Estimates for ideal, clean interfaces

{"formula": "Ir3Si (110)/Ni3N (0001) stack", "xc": "ML-r²SCAN+rVV10", "work of separation [J/m2]": 4.9}
{"formula": "SrGeTeO6 (11-22)/Mg2Si (111) stack", "xc": "ML-r²SCAN+rVV10", "work of separation [J/m2]": 2.05}
{"formula": "Cu2SnTe3 (010)/Ca2PI (10-14) stack", "xc": "ML-r²SCAN+rVV10", "remark": "this method failed a lab check: work of separation", "work of separation [J/m2]": 0.65}
{"formula": "ZrW2 (110)/NiGe (101) stack", "xc": "ML-r²SCAN+rVV10", "work of separation [J/m2]": 4.31}